Surrogate-model predictions

At the ML-HSE06 level, substitutional K on the Zr site next to Mg substituting for Zr in ZrSiO4 (space group I41/amd) shows a binding energy (positive if they attract) (between neutral defects) of 1.56 eV. According to ML-predicted HSE06, the F_O-Ni_i complex in bixbyite In2O3 (remark: shallow levels aren't counted) has a ε(+3/+2) measured down from the conduction band edge of 0.94 eV.